Formula, Space group, System, Theory, Remark, Result
V8GaIn7O28, C2, -, ML-r2SCAN+U, -, estimated Eg 0.73 eV
BeSiP2, I-42d, chromium at the silicon position (CrSi), ML-r2SCAN with HSE06 band edges, further charges may be stable, charge-state transition level (0/-) referenced to the VBM 1.28 eV